Surrogate-model predictions

N-terminated ε-Fe2N-type Ta$_2$N(0001) with a W(110) overlayer by surrogate r2SCAN+rVV10 (remark: this method has passed no lab check, and failed one on pairs that react) → ideal work of separation 4.23 J/m2
film of Fd-3m SrPd$_2$(110) on Fd-3m La$_2$Zr$_2$O$_7$(110) by surrogate r2SCAN+rVV10 (remark: this method failed a lab check: work of separation) → ideal work of separation 1.12 J/m2
film of F-43m NiMnSb(111) on P6$_3$/mmc Ru(0001) by surrogate r2SCAN+rVV10 → ideal work of separation 4.01 J/m2
film of Fm-3m Ca(110) on I4/mmm Y$_2$BiO$_2$(101) by surrogate r2SCAN+rVV10 → ideal work of separation 1.86 J/m2
film of Pm-3m RuAl(111) on Pm-3m LaCd(111) by surrogate r2SCAN+rVV10 → ideal work of separation 3.76 J/m2
film of Fm-3m Ca(110) on P4$_2$/mnm MgF$_2$(100) by surrogate r2SCAN+rVV10 (remark: this method failed a lab check: work of separation) → ideal work of separation 0.55 J/m2
P4/mmm CoPt(001) on F-43m ZnSe(111)A by surrogate r2SCAN+rVV10 (remark: this method failed a lab check: work of separation) → ideal work of separation 1.95 J/m2
film of Pnma Ni$_3$B(010) on R-3m YOF(0001) by surrogate r2SCAN+rVV10 (remark: this method failed a lab check: work of separation) → ideal work of separation 0.85 J/m2
P6/mmm HfB2(10-11) on P63/mmc AlTi4N3(0001) by surrogate r2SCAN+rVV10 → ideal work of separation 4.43 J/m2
film of Fd-3m PrPt$_2$(100) on Fd-3m MgAl$_2$O$_4$(100) by surrogate r2SCAN+rVV10 (remark: this method failed a lab check: work of separation) → ideal work of separation 2.91 J/m2
film of Fm-3m SnF$_3$(111) on R-3m B$_6$P(01-12) by surrogate r2SCAN+rVV10 → ideal work of separation 2.16 J/m2
film of P6$_3$/mmc Zr$_2$InN(0001) on I4/mcm Pt$_3$Ge(101) by surrogate r2SCAN+rVV10 → ideal work of separation 5.09 J/m2